Machine-learning estimates, not calculations

* orthorhombic Si2N2O, F_N-Nb_Si complex: ML-predicted HSE06 binding energy (positive if they attract) (between neutral defects) 1.14 eV
* 4H-SiC (P63mc), N_C-Pt_C complex: estimated HSE06 binding energy (positive if they attract) (N_C(+1) + Pt_C(0) → N_C–Pt_C(+1)) 0.38 eV
* α-Al2O3, F_O substitution next to P on the O site: ML-predicted HSE06 charge-neutral pair binding energy 5.21 eV
* h-BN, complex of I on the N sublattice and interstitial Na at nearest-neighbour separation: ML-HSE06 complex binding energy with E_F at the valence band's top -1.37 eV
* zinc-blende InP (F-43m), I on P's site next to a vacancy of In: surrogate HSE06 complex binding energy, I_P(+2) + v_In(-2) → I_P–v_In(0) 2.23 eV
* monoclinic ZrO2 (P21/c), nearest-neighbor pair of an extra, interstitial Cu atom and Mg at a Zr site: ML-estimated HSE06 binding energy of the pair in charge state 0 1.67 eV
* HfZrO4 (Pc), Ga on Hf's site next to Zn on Zr's site, an ordered alloy: surrogate HSE06 energy lowering upon pairing, Ga_Hf(-3) + Zn_Zr(-2) → Ga_Hf–Zn_Zr(-5) -0.5 eV
* rutile SnO2, Zr replacing a Sn atom paired with a Cl interstitial: ML-predicted HSE06 Fermi-level-dependent binding energy at the valence band's top 0.35 eV
* wurtzite AlN, Cl_N-S_N complex: ML-predicted HSE06 pair binding energy (Cl_N(0) + S_N(0) → Cl_N–S_N(0)) 0.24 eV
* β-Si3N4, S_N substitutional defect as a nearest neighbour of a single Ge atom replacing Si: ML-HSE06 binding energy (positive if they attract) (between neutral defects) 0.78 eV
* β-Ga2O3 (C2/m), Co_i-H_i pair: surrogate HSE06 defect-pair binding energy for Co_i(+1) + H_i(+1) → Co_i–H_i(+2) -0.24 eV
* diamond (C), nearest-neighbor pair of a Li_i interstitial and calcium on the carbon site: ML-predicted HSE06 binding energy with the Fermi level at the valence band's top 1.41 eV
* B4 ZnO, complex of a C_i interstitial and a Li atom at an interstitial site: ML-HSE06 binding energy (positive if they attract) (C_i(+1) + Li_i(+1) → C_i–Li_i(+2)) -0.26 eV
* monoclinic HfO2, P on O's site next to Y on Hf's site: estimated HSE06 binding energy of the pair in charge state +4 1.45 eV
* rutile TiO2 (P42/mnm), first-neighbour pair formed by Nb occupying one Ti site and S on the O sublattice: ML-HSE06 pair binding energy for a Fermi level at mid-gap -0.08 eV
* tetragonal SrTiO3 (I4/mcm), Ga_Sr substitution next to Mg substituting for Ti: surrogate HSE06 association energy for Ga_Sr(-1) + Mg_Ti(-2) → Ga_Sr–Mg_Ti(-3) -0.01 eV